Calculated results with some random noise added

* diamond cubic silicon in Fd-3m, cubic, N–Se defect pair (N_i–Se_Si): approximate HSE association energy for neutral defects (energy released on pairing) 1.29 eV
* 4H-SiC in P63mc, Cl on C's site next to interstitial N: approximate HSE (remark: N_i can rearrange into a lower defect) association energy for Cl_C^{0} + N_i^{-} ⇌ (Cl_C-N_i)^{-} (energy released on pairing) 2 eV
* cubic C (carbon) in Fd-3m, cubic, Ar diffusing interstitially, diamond-cubic, q = 0: approximate HSE (remark: At the highest saddle the closed shell isn't the lowest electronic state) energy barrier for three-dimensional migration 2.42 eV
* wurtzite gallium nitride in P6_3mc, hexagonal, N–Sc defect pair (N_i–Sc_Ga): approximate HSE association energy for p-type limit, EF = Ev (energy released on pairing) 0.12 eV